Source of all values: a machine-learned model estimating the named method's output, not calculations or measurements. Some random noise has been added.

The pair binding energy (neutral charge states, negative if unbound) obtained with surrogate HSE06 for the nearest-neighbour pair of interstitial Li and one H atom in an interstitial position in silicon is 0.82 eV.
With exchange and correlation described by surrogate HSE06, the defect binding energy (pair and separate parts all uncharged, positive means bound) for a defect pair in SiGe, ordered as zinc blende (the real alloy is random) with Ru at an interstitial site next to interstitial Al is about 1.30 eV.
Applied to the first-neighbour pair formed by Cl at an interstitial site and a single Re atom replacing Si in Si (Fd-3m), surrogate HSE06 gives the pair binding energy (neutral charge states, negative if unbound) as 1.8 eV.
At the surrogate HSE06 level, the pair stabilization energy (energy saved by combining two neutral defects into a neutral complex) for Zr at an interstitial site paired with Ga on the Ge sublattice at nearest-neighbour distance in SiGe (F-43m) is 1.74 eV.
Within surrogate HSE06, the interstitial trapping energy (energy before capture minus energy after, neutral charge states throughout) for one Na atom in an interstitial position trapped by the vacancy-centred Ga4V cluster in Si (Fd-3m) comes to 2.4 eV.
The entry for the Cu_i defect trapped by a vacancy whose nearest neighbours include one Mg in Ge (remark: all defects neutral) records the surrogate HSE06 interstitial trapping energy as about 2.74 eV.
What does surrogate HSE06 give for the interstitial detachment energy (cost of moving the added interstitial far from the cluster, all species neutral) of a single Mo interstitial held at a single Sb4V defect in Ge? 1.3 eV.
Method: surrogate HSE06; property: pair binding energy; structure: the first-neighbour pair formed by the Ag_i defect and Zr on the Si sublattice in Si (remark: all defects neutral); value: 2.3 eV.
In this work, the pairwise binding energy for SiGe, ordered as zinc blende (the real alloy is random) containing Ag at a site normally held by Ge and the Zn-on-Si substitution as nearest neighbours (remark: all defects neutral) at the surrogate HSE06 level is 1.1 eV.
